formula  symmetry  functional  ωp,max [eV]
Ba2 Fe1 Rh1 Si2  P-4m2  ML-r2SCAN+rVV10  2.13
Au10 Sc15 Th3 Zr2  R-3m  ML-r²SCAN  2.19
AuZnAl2  Cmcm  ML-r²SCAN  6.85
Hf2 Ta1 W5  I4/mmm  ML-r²SCAN  7.15
Hf1 Sc1 Y1  Pnma  ML-r²SCAN  2.39
Ga1 Y1  R-3m  ML-r²SCAN  3.11
ZrTi2VC4  P2/m  ML-r²SCAN  4.51
O2 Pd3 Tl2  R-3m  ML-r²SCAN  2.73
In2 Si2 Y1  P4/nmm  ML-r²SCAN  5.41
As4 Co1 Ni3 Sc1  P6_3/mmc  ML-r2SCAN+rVV10  4.10
Co4 Ga1 Os1 Pd2 Pt7  P4mm  ML-r²SCAN  5.53
Co1 Ni1 Zn6  Fmmm  ML-r²SCAN  5.40
HfZr2BiCu2Al3  Amm2  ML-r²SCAN  2.49
Sc2WRu5Li2  P4/mbm  ML-r²SCAN  5.45
Al8In4SiGe2P9  P1  ML-r2SCAN+rVV10  2.28
Au3 Ba2 Ni3  Pmmm  ML-r²SCAN  3.25
Ga2 Ru1 Sr1  Cmcm  ML-r²SCAN  4.71
Ti2ZrRh  P4/mmm  ML-r²SCAN  4.28
Nb2CoPt3Au6  P4/mmm  ML-r²SCAN  4.48
Ga1 Rh1 Y4  I4/mmm  ML-r²SCAN  2.66
Ga3 La1 Ni1  I-4m2  ML-r²SCAN  4.93
Sc5Ba2Bi  I4/mcm  ML-r²SCAN  1.80
Ag3IrAu2Zn3  P-62m  ML-r²SCAN  6.05
Ag1 Au6 In2 Zn1  P2_1/m  ML-r²SCAN  6.82